Q: What does ML-r2SCAN+rVV10 with HSE06 band edges give for cubic CaO(100)/cubic ZnSe(100)?
A: The valence band offset E_v(CaO) − E_v(ZnSe) is -1.49 eV.

Q: What does an ML model of a dielectric-dependent hybrid + SOC give for the β-Al0.25In0.5Ga1.25O3–β-In0.5Ga1.5O3 heterointerface, coherently strained to (001)-oriented β-Al0.5Ga1.5O3 (remark: this method failed a lab check)?
A: The conduction band offset E_c(β-In0.5Ga1.5O3) − E_c(β-Al0.25In0.5Ga1.25O3) is -0.14 eV.

Q: What does ML-r2SCAN+rVV10 give for YScTl2Te3Se [P2/m, no. 10]?
A: The ΔE_f is -1.23 eV/atom.

Q: What does ML-r2SCAN give for neutral V(Ru) in MoRu [Pmma, no. 51] (Ru-rich)?
A: The defect formation enthalpy ΔH_f is 2.79 eV.

Task: estimate the ML-r2SCAN+rVV10 result for La3Fe3Bi [P6_3/m, no. 176].
Answer: shear modulus μ 22.5 GPa

Task: estimate the ML-r2SCAN result for Sc7RhTa12O48 [P1, no. 1].
Answer: predicted energy gap 1.01 eV

Q: What does ML-HSE06 give for CaPd2F11 [I4/mcm, no. 140]?
A: The predicted energy gap is 0.00 eV.

Task: estimate the ML-r2SCAN+U result for C4H6MnO6 [P212121].
Answer: effective mass of electrons 12.3 m0